compound & space group & theory & estimated VBM–CBM gap [eV] \\
\hline
AlAsO3 & R3c & ML-hybrid DFT (HSE06) & 5.33 \\
rhombohedral Bi1 Cu1 O6 Sc1 & R3, #146 & ML-hybrid DFT (HSE06) & 1.58 \\